Neural-network predictions for materials that may not exist (not first-principles results)

We ran ML-r²SCAN, against HSE06's band edges on the Te$_{\mathrm{Bi}}$ defect in Bi$_{2}$S$_{3}$O$_{10}$ in #15 and found that its defect's deepest level, from the nearer band edge is 2.21 eV.
When WLiAg$_{3}$O$_{5}$ in #2 (at 300 K) is calculated with ML-r2SCAN, the median lifetime (heat carriers) is 3.71 ps.
We ran ML-r²SCAN+rVV10 on TiAl(101) deposited on WO$_{2}$(100) (tugarinovite structure) and found that its spacing is 1.47 Å.
When TiZr$_{2}$Hf$_{7}$N$_{9}$ in #166 is calculated with ML-PBEsol, the volume is 11.7 Å³/atom.
When DyIn24SiW2C4 in No. 47 is calculated with ML-r2SCAN, the resistivity times mean free path along best axis is 22.8 ×10⁻¹⁶ Ω m².
We ran ML-r2SCAN on Nb$_{2}$YBa$_{3}$O$_{9}$ in #164 and found that its elastic constant (C12) is 95 GPa.
We ran ML-r²SCAN shifted to the HSE06 gap on PuAgCsO$_{4}$ in #107 and found that its birefringence at long wavelengths is 0.138.
When Tl2NbCl6 in P21/c is calculated with ML-HSE06, the estimated least direct gap is 1.43 eV.